Within ML-r2SCAN+rVV10 with HSE06 band edges, a film of TbN(100) on ZnAl₂S₄(100) (remark: 4f levels left out) is found to have a conduction-band offset (TbN minus ZnAl₂S₄) of -0.78 eV.

a film of SrSiO₃(101̄) on TiS₃(001) was studied in ML-r2SCAN+rVV10 with HSE06 band edges, where its conduction-band offset (SrSiO₃ minus TiS₃) equals 3.10 eV.

a film of Na₃Sb(101̄0) on XeF₄(102̄) was studied in ML-r2SCAN+rVV10 with HSE06 band edges, where its conduction-band offset (Na₃Sb minus XeF₄) equals -0.77 eV.

a film of CdSnP₂(110) on cubic HfO₂(110) was studied in ML-r2SCAN+rVV10 with HSE06 band edges, where its conduction-band offset (CdSnP₂ minus HfO₂) equals -1.37 eV.

Within ML-r2SCAN+rVV10 with HSE06 band edges, a film of Cs₂O(101̄4) on Si(110), fit 3 is found to have a conduction-band offset (Cs₂O minus Si) of 0.85 eV.

a film of Ba₂SnO₄(001) on RbHoSe₂(101̄4) was studied in ML-r2SCAN+rVV10 with HSE06 band edges (remark: 4f levels left out), where its conduction-band offset (Ba₂SnO₄ minus RbHoSe₂) equals 0.10 eV.

a film of cubic LaAlO₃(110) on Ba₃V₂O₈(0001) was studied in ML-r2SCAN+rVV10 with HSE06 band edges, where its conduction-band offset (LaAlO₃ minus Ba₃V₂O₈) equals -0.85 eV.

Within ML-r2SCAN+rVV10 with HSE06 band edges, F-43m ZnS(110) on P-4m2 InGaAs2(001) [zincblende (100)], fit 4 is found to have a conduction-band offset (ZnS minus InGaAs₂) of 1.23 eV.